These calculated values have been blurred a little, so none is exact

approximate HSE06 run on 3C-SiC [F-43m], substitutional C on the Si site immediately neighbouring the H_i defect finished: binding energy with pair and constituents neutral = 2.16 eV
approximate HSE06 run on polar orthorhombic HfO2, N substituting for O and F occupying one O site on neighbouring sites finished: binding energy (attraction positive) for F_O(+1) + N_O(0) → F_O–N_O(+1) = -0.25 eV